- Ba2Rh3As2 [C2/m]: ML-r2SCAN colour parameter L* 72.5
- Y2AgGe3 [Pmm2]: ML-r2SCAN colour parameter L* 78.6
- SrCaAsPAu4 [P3m1]: ML-r2SCAN+rVV10 colour parameter L* 71.8
- CaCoZnAl [C2/m]: ML-r2SCAN colour parameter L* 79.7
- HfAlFe4Ag6Pt4 [I4/mmm]: ML-r2SCAN colour parameter L* 80.9
- Mg3P2As [P-3m1]: ML-r2SCAN+rVV10 colour parameter L* 61.9
- SrCa2Ni2 [P-1]: ML-r2SCAN colour parameter L* 77.3
- Nb2CuSn [P4/mmm]: ML-r2SCAN colour parameter L* 75.6
- Y5GaSe5 [C2/m]: ML-r2SCAN+rVV10 colour parameter L* 56.3
- Cu4Ag3Sn [R-3m]: ML-r2SCAN colour parameter L* 84.7
- Sc6Hf2Zr [P-6m2]: ML-r2SCAN colour parameter L* 78.7
- Y6BeAg2Sn4W2 [Pmmn]: ML-r2SCAN colour parameter L* 74.7
- TbRu2SiC [Cmcm]: ML-r2SCAN colour parameter L* 75.0
- PtInGa3 [P21/m]: ML-r2SCAN colour parameter L* 87.2
- Zn17Cu10Ge6Pd9Au2 [Cmm2]: ML-r2SCAN colour parameter L* 82.6
- RhCuAuAl [F-43m]: ML-r2SCAN colour parameter L* 77.5